| formula | symmetry | system | theory | remark | result |
|---|---|---|---|---|---|
| lanthanum silicide (La2Si3) | Cmcm | (131) surface | ML-DFT (r2SCAN) | - | surface energy 0.83 J m-2 |
| Cd(0001) on fluorite-structured ThO2(110) | - | - | ML-r²SCAN+rVV10 with HSE06 band edges | - | φBn 2.90 eV |
| single-layer BiOCl supported on CuZn(110) | - | - | ML-r²SCAN+rVV10 | - | work of separation without relaxation 0.29 J m-2 |
| MgGa2C2 | P-3m1 | - | ML-DD-r²SCANH with spin-orbit coupling | - | estimated energy gap 1.85 eV |
| barium strontium lanthanum selenide (Ba2SrLaSe4) | P2/m | - | ML-r²SCAN+rVV10 | - | bulk elastic modulus 50.1 GPa |
| amorphous Zr33Al32Hf26Ta9 oxide | - | - | ML-r²SCAN+rVV10 | a learned potential made the glass | per-atom formation energy -3.49 eV/atom |
| intermetallic ScFe6Zn6 | F-43m | - | ML-DFT (r2SCAN) | - | modulus of rigidity 54 GPa |
| gadolinium osmium oxide (GdOsO3) | Pnma | (010) surface | ML-DFT (r2SCAN) | - | E_vac − EF 4.30 eV |
| Ca2La2Zn6GePd5 | C2/c | - | ML-DFT (r2SCAN) | - | estimated energy gap 0.00 eV |
| titanium palladium antimonide (Ti2Pd3Sb) | C2/m | (001) surface | ML-DFT (r2SCAN) | - | surface energy 1.01 J m-2 |
| Zr | P63/mmc | dilute Cr solute | ML-DFT (r2SCAN) | - | solution energy referenced to the solute's elemental chemical potential 0.77 eV |
| manganese osmium oxide (MnOsO4) | Cmmm | neutral V_O defect, O-rich conditions | ML-DFT (r2SCAN) | - | defect formation energy 3.76 eV |
| calcium molybdenum oxide (CaMoO4) | I4_1/a | La_Ca defect | ML-r²SCAN with HSE06 band edges | further charges may be stable | donor level (0/+1) above Ev 3.99 eV |
| magnesium beryllium selenide (MgBeSe2) | P-42_1m | - | ML-hybrid DFT (HSE06) | - | estimated energy gap 3.50 eV |
| Mg3ZnPo4 | P-43m | Po_Zn defect | ML-r²SCAN+rVV10 with HSE06 band edges | further charges may be stable | donor level (0/+1) above Ev 0.47 eV |
| strontium barium molybdenum oxide (SrBaMo2O8) | P-43m | - | ML-DFT (r2SCAN) | without LO-TO splitting | highest optical phonon frequency at Γ 929 cm^-1 |
| Cu(001) on calcite-structured MgCO3(10−14) | - | - | ML-r²SCAN+rVV10 with HSE06 band edges | - | φBn 2.53 eV |
| copper scandium aluminum oxide (Cu2ScAlO4) | C2/c | V_O migration, ion charge: -2, path: the easiest | ML-r²SCAN on a learned potential's paths | - | migration barrier 1.39 eV |
| a-Hf74Si26 (at.%) | - | - | ML-DFT (r2SCAN) | a learned potential made the glass | mass density 12.23 g cm⁻³ |
| Ibam SiS2(100) on Pm-3m Ca3BiN(100) | - | - | ML-r²SCAN+rVV10 with HSE06 band edges | - | hole barrier from SiS2 into Ca3BiN -3.77 eV |
| Sr4YTaO8 | Cmmm | Y and Ta on each other's sites, charge: 0 | ML-DFT (r2SCAN) | - | formation energy of a pair of neighbouring anti-site defects 1.17 eV |
| HfCuAgP4F4 | P21/c | - | ML-DFT (r2SCAN) | - | average electron effective mass 0.90 m₀ |
| glassy Si0.76Mg0.19Y0.05O0.949N0.557 | - | - | an ML model of a learned potential | - | mass density 2.84 g cm⁻³ |
| glassy Ge33Te52S15 (at.%) | - | - | ML-r²SCAN+rVV10 | a learned potential made the glass | per-atom formation energy -0.01 eV/atom |
| intermetallic Ba12RhAu6 | R-3 | - | ML-DFT (r2SCAN) | - | modulus of rigidity 7.2 GPa |
| sodium chromium vanadium chloride (NaCrVCl6) | P-31c | - | ML-r²SCAN+U | - | average electron effective mass 9.7 m₀ |
| intermetallic AlAu3 | Pmmn | - | ML-r²SCAN+rVV10 | - | formation energy from the elements -0.25 eV/atom |
| Rb2Te4U6S17 | P4/mnc | - | ML-DFT (r2SCAN) | - | average electron effective mass 8.8 m₀ |
| sodium lanthanum tantalum oxide (NaLaTa2O7) | Cmc2_1 | - | ML-DFT (r2SCAN) | - | average electron effective mass 0.81 m₀ |
| Ba2In2O5(100) (Ima2)/CdTe(110) (F-43m), lattice match 3 | - | - | ML-r²SCAN+rVV10 with HSE06 band edges | - | hole barrier from Ba2In2O5 into CdTe -0.22 eV |
| lead tin sulfide (PbSnS2) | Pmc2_1 | - | ML-DFT (r2SCAN) | - | average linear thermal expansion coefficient at 300 K 14.8 10⁻⁶/K |
| zinc iron oxide (Zn4Fe2O7) | P2/m | - | ML-r²SCAN+U | - | modulus of rigidity 36.0 GPa |